Estimates for ideal, clean interfaces

According to estimated r²SCAN+rVV10, R-3m Bi(01-12) on Fm-3m TiN(100) has a work of separation of 0.8 J/m².
At the estimated r²SCAN+rVV10 level, Immm Ti3B4(001) on Pnma LaFeO3(100) (remark: this method failed a lab check: work of separation) shows a work of separation of 2.8 J/m².
At the estimated r²SCAN+rVV10 level, a scandium monogermanide (001) [Cmcm]/CsCuO(100) [Cmcm] stack (remark: this method failed a lab check: work of separation) shows a work of separation of 1.1 J/m².
According to estimated r²SCAN+rVV10, F-43m InSb(110) on P213 OsSi(110) has a work of separation of 2 J/m².
At the estimated r²SCAN+rVV10 level, P-421c Pd4Se(001) on F-43m GaP(110) (remark: this method failed a lab check: work of separation) shows a work of separation of 2.6 J/m².
According to estimated r²SCAN+rVV10, P-6m2 LiPd(0001) on Cmcm SnSe(111) (remark: this method failed a lab check: work of separation) has a work of separation of 1.7 J/m².
According to estimated r²SCAN+rVV10, a titanium diantimonide (110) [I4/mcm]/ScNi2(111) [Fd-3m] stack has a work of separation of 3 J/m².
According to estimated r²SCAN+rVV10, palladium(111) deposited on anti-rutile-type dititanium nitride (101) (remark: this method has passed no lab check, and failed one on pairs that react) has a work of separation of 4.1 J/m².
At the estimated r²SCAN+rVV10 level, Pm-3m CoAl(100) on Fm-3m NaBr(100) (remark: this method failed a lab check: work of separation) shows a work of separation of 1 J/m².
At the estimated r²SCAN+rVV10 level, palladium(111) deposited on C-terminated antiperovskite-type Ti3AlC(111) (remark: this method has passed no lab check, and failed one on pairs that react) shows a work of separation of 4.4 J/m².
According to estimated r²SCAN+rVV10, a BaNbO3(100) [Pm-3m]/barium titanate (100) [P4mm] stack (remark: this method failed a lab check: work of separation) has a work of separation of 3.1 J/m².
According to estimated r²SCAN+rVV10, Mg(0001) on NbN(110) (rock salt structure) (remark: this method has passed no lab check, and failed one on pairs that react) has a work of separation of 2.3 J/m².